ML-DFT-r2SCAN gives a-Ta0.51Si0.36Y0.13O2.03N0.107 (remark: a learned potential made the glass) an estimated gap with tail states of 3.46 eV. ML-DFT-HSE06 gives amorphous 72.4Ga2O3·15.5MgO·12.1TiO2 (remark: a learned potential made the glass) an estimated gap with tail states of 4.20 eV. ML-r2SCAN+D3 gives amorphous Ga25Ge17Te58 (remark: a learned potential made the glass) an estimated gap without tail states of 1.16 eV. ML-DFT-r2SCAN gives amorphous 77.3SiO2-14.7Nb2O5-8Sc2O3 (mol%) (remark: a learned potential made the glass) an estimated gap with tail states of 3.54 eV. ML-DFT-r2SCAN predicts that a-Si0.54La0.46O1.222N0.365 (remark: a learned potential made the glass) has an estimated gap with tail states of 3.41 eV. ML-r2SCAN+D3 gives a-Ge23Si13As32Se32 (remark: a learned potential made the glass) an estimated gap without tail states of 1.43 eV. ML-DFT-r2SCAN gives amorphous 36.6Al2O3-40.8TiO2-18.3SiO2-4.2Ta2O5 (mol%) (remark: a learned potential made the glass) an estimated gap with tail states of 3.15 eV. ML-r2SCAN+D3 predicts that a-Ge44As10S46 (remark: a learned potential made the glass) has an estimated gap without tail states of 1.61 eV. ML-DFT-r2SCAN gives amorphous 45.9SiO2-44.8SrO-9.3La2O3 (mol%) (remark: a learned potential made the glass) an estimated gap with tail states of 4.24 eV. ML-DFT-r2SCAN predicts that amorphous 57.1SiO2-22.1Al2O3-20.7Ta2O5 (mol%) (remark: a learned potential made the glass) has an estimated gap with tail states of 3.76 eV. ML-r2SCAN+D3 gives a-Ge39Sb25Te36 (remark: a learned potential made the glass) an estimated gap without tail states of 0.96 eV. ML-r2SCAN+D3 gives a-Ge26As14S60 (remark: a learned potential made the glass) an estimated gap without tail states of 2.17 eV. ML-r2SCAN+D3 predicts that a-Si15As12Se73 (remark: a learned potential made the glass) has an estimated gap without tail states of 1.88 eV. ML-DFT-HSE06 predicts that a-Ga37Ge11S52 (remark: a learned potential made the glass) has an estimated gap without tail states of 2.68 eV. ML-DFT-r2SCAN predicts that amorphous 36.9Y2O3-34SiO2-24.1TiO2-5La2O3 (mol%) (remark: a learned potential made the glass) has an estimated gap with tail states of 3.57 eV. ML-DFT-HSE06 predicts that amorphous Si64Se36 (remark: a learned potential made the glass) has an estimated gap without tail states of 2.18 eV. ML-r2SCAN+D3 predicts that amorphous Ga27Sb19Si16S30Te8 (remark: a learned potential made the glass) has an estimated gap without tail states of 1.50 eV. ML-DFT-HSE06 predicts that amorphous Sb7Ge2Te67S24 (remark: a learned potential made the glass) has an estimated gap without tail states of 1.28 eV. ML-r2SCAN+D3 gives amorphous Ge21As14Se65 (remark: a learned potential made the glass) an estimated gap without tail states of 1.78 eV. ML-DFT-HSE06 predicts that amorphous 55.2SiO2-22.7Ta2O5-22.1MgO (mol%) (remark: a learned potential made the glass) has an estimated gap with tail states of 4.99 eV. ML-r2SCAN+D3 gives amorphous Ga68As32 alloy (remark: a learned potential made the glass) an estimated gap without tail states of 1.65 eV. ML-DFT-HSE06 gives a-Si0.93Mg0.07O1.628N0.201 (remark: a learned potential made the glass) an estimated gap with tail states of 5.11 eV. ML-DFT-HSE06 gives amorphous Si54Ti39La7 oxide (remark: a learned potential made the glass) an estimated gap with tail states of 4.58 eV. ML-DFT-HSE06 gives a-Si0.55Al0.25Y0.2O1.06N0.476 (remark: a learned potential made the glass) an estimated gap with tail states of 4.53 eV.